| compound | space group | case | theory | remark | result |
|---|---|---|---|---|---|
| Au5In6O12 (gold indium oxide) | P-62m, hexagonal | (10-10)-oriented surface | ML-r²SCAN | - | surface energy per unit area 0.8 J/m2 |
| orthorhombic CaZrO3 (010) on cubic TiPtSn (110) | - | - | ML-r2SCAN+rVV10 with HSE06 band edges | - | valence band offset (CaZrO3 relative to TiPtSn) -3.6 eV |
| Sc3CoSn3 | C2/m | (10-1) surface | ML-GGA-PBEsol | - | electron work function 3.7 eV |
| Rh(111) on NaTaO3(010) (orthorhombic perovskite structure) | - | - | ML-r2SCAN+rVV10 | this method failed a lab check | interfacial work of separation 0.8 J/m2 |